Surrogate-model predictions for possibly hypothetical materials (not simulated directly):

[ML-HSE06 with spin–orbit coupling] junction between GaAs and Al0.125Ga0.875N (substrate: GaN(0001)) (remark: this method failed a lab check): band offset VBM(first layer) − VBM(second layer) = 1.05 eV